# A fitted model's guesses for known or invented materials (not simulated directly)

[ML-r2SCAN] trigonal Ra3PbHf2O9 (P-3m1): effective mass of holes = 2.07 m_0
[ML-r2SCAN+rVV10] rhombohedral AgGa(CO3)2 (R-3): effective mass of holes = 6.5 m_0
[ML-r2SCAN] monoclinic CsRbHf6O13 (Cm): effective mass of holes = 7.7 m_0
[ML-r2SCAN] monoclinic CuGaTeS (Cc): effective mass of holes = 0.55 m_0
[ML-r2SCAN] monoclinic AgSbMo2O8 (C2/m): effective mass of holes = 2.27 m_0
[ML-r2SCAN+U] trigonal Sr2MnF6 (P-3m1): effective mass of holes = 14.6 m_0
[ML-r2SCAN+rVV10] orthorhombic Na2CdSn2S6 (Fdd2): effective mass of holes = 2.27 m_0
[ML-r2SCAN+rVV10] orthorhombic CsBa2NpS5 (Immm): effective mass of holes = 3.20 m_0